Estimates, from a fitted model

For each compound: ML-estimated Debye temperature [kelvin]; ML-estimated incompressibility [gigapascals]; ML-estimated energy of formation [eV/at.]; ML-estimated thermal conductivity λ [W/(m K)]
Nb4O8Y: 520, 170, -2.93, 3.87
Au4CdLu: 180, 120, -0.49, 32.2
Co2Sr: 240, 74, 0.11, 13.2
AsTlZn: 170, 39, -0.11, 2.08
NaNi0.27Sn1.73O4 (Pnma, orthorhombic): 460, 130, -1.91, 3.44
Au3CeGa: 170, 100, -0.64, 13.9
BHfIr: 330, 250, -0.92, 15.2
Fe17Zn2: 400, 140, -0.01, 30.8
GdGaSn (P63/mmc): 260, 65, -0.66, 12.6
Ta5P0.89Al2.11 (I4/mcm, tetragonal): 330, 210, -0.46, 12.9
ErGaNi: 280, 100, -0.65, 13.8
Cl2O12W4Zn5: 300, 90, -1.85, 3.89
Rb0.99Cs0.01F: 230, 28, -2.88, 1.90
SiZn2 (Fm-3m, cubic): 400, 77, -0.05, 12.2
B4CrNd: 760, 200, -0.62, 11.4
Cr3NZn: 550, 200, -0.27, 12.8
ZnNi3S: 310, 140, -0.39, 11.6
C2Ru: 730, 320, 0.26, 67
TbCdPt4: 240, 180, -0.75, 13.7
Ag2GeSe4Sr: 180, 41, -0.77, 0.51
Ti0.73Ni2Pb2.27 (P4_2/mnm, tetragonal): 210, 90, -0.13, 11.6
Sr2Cd2CuAs2O2: 240, 66, -1.37, 1.81
ScVP2Pd2: 350, 160, -0.96, 3.63
Al3Sc0.34Ti0.66: 620, 100, -0.42, 37.8